Estimates for ideal, clean interfaces

Crystal, Functional, Remark, Result
Pm-3m Ti3AlN(110) on Pnma Pt2Ge3(201), ML-estimated r2SCAN+rVV10, -, interface separation energy 4.2 J/m²
R-3m HgIn(01-12) on P4/mbm V3B2(100), ML-estimated r2SCAN+rVV10, -, interface separation energy 2.6 J/m²
cubic TmMg (110)/cubic Fe (100), ML-estimated r2SCAN+rVV10, -, interface separation energy 3.1 J/m²
P-6m2 MoP(10-11) on F-43m ZrCoBi(110), ML-estimated r2SCAN+rVV10, this method failed a lab check: work of separation, interface separation energy 2.9 J/m²
cubic Co2MnGe (100)/cubic ZnCr2O4 (100), ML-estimated r2SCAN+rVV10, this method failed a lab check: work of separation, interface separation energy 2.8 J/m²
Ti-terminated Ti2GaC (0001) (211 MAX type)–Pt (111) interface, ML-estimated r2SCAN+rVV10, "this method has passed no lab check, and failed one on pairs that react", work of interfacial separation per unit area 6.1 J/m²
tetragonal Mo3B2 (110)/monoclinic MgWO4 (010), ML-estimated r2SCAN+rVV10, this method failed a lab check: work of separation, interface separation energy 1.2 J/m²
cubic KI (100)/monoclinic BiVO4 (010), ML-estimated r2SCAN+rVV10, -, interface separation energy 0.5 J/m²